* Na$_4$Sc$_3$AsS$_8$ (No. 166): ML-HSE06 electronic dielectric constant 6.25
* BiUS4 (P2/m): ML-r²SCAN and r²SCAN+rVV10 electronic dielectric constant 7.83
* Ag$_2$F$_7$ (No. 15): ML-r²SCAN+U and HSE06 electronic dielectric constant 4.01
* CdAlAsS (No. 160): ML-r2SCAN r2SCAN high-frequency relative permittivity 6.92
* PbI4 (P21/c): ML-r2SCAN r2SCAN high-frequency relative permittivity 5.69
* TiZnCrBiO$_6$ (No. 1): ML-r²SCAN+U and HSE06 electronic dielectric constant 5.50
* La8CoAl7O24 (R-3): ML-HSE06 electronic dielectric constant 4.27
* CaCoP4O12 (C2/c): ML-HSE06 electronic dielectric constant 2.49
* sodium disulfide (No. 194): ML-r²SCANh electronic dielectric constant 3.46
* KBi$_2$CuS$_4$ (No. 36): ML-r2SCAN r2SCAN high-frequency relative permittivity 9.8
* NaClO4 (I41/a): ML-HSE06 electronic dielectric constant 2.27
* KAg$_2$ScB$_2$S$_6$ (No. 147): ML-HSE06 electronic dielectric constant 5.02
* CaMnSiS$_4$ (No. 5): ML-r2SCAN electronic dielectric constant 5.13
* Hg$_3$BeS$_4$ (No. 215): ML-r²SCAN and r²SCAN+rVV10 electronic dielectric constant 7.88
* chromium niobate (No. 2): ML-r²SCAN+U+rVV10 and HSE06 electronic dielectric constant 5.33
* La$_2$Pr$_3$I$_5$O$_5$ (No. 111): ML-r2SCAN r2SCAN high-frequency relative permittivity 4.64
* Sr2BiFeO6 (C2/m): ML-r²SCAN0 electronic dielectric constant 4.82
* βII-lithium zinc silicate: ML-HSE06 electronic dielectric constant 2.78
* Zn$_8$In$_7$Cr$_8$SbO$_{32}$ (No. 12): ML-r2SCAN r2SCAN high-frequency relative permittivity 4.80
* Ca$_{16}$In$_8$RuRh$_7$O$_{40}$ (No. 4): ML-HSE06 electronic dielectric constant 4.39
* GaRhSe3 (P21/m): ML-HSE06 electronic dielectric constant 9.3
* Sr2BrClF2 (P4mm): ML-r2SCAN r2SCAN high-frequency relative permittivity 2.90
* Sr6GeO8 (Fm-3m): ML-HSE06 electronic dielectric constant 3.20
* Sn9O14 (P2/c): ML-HSE06 electronic dielectric constant 4.80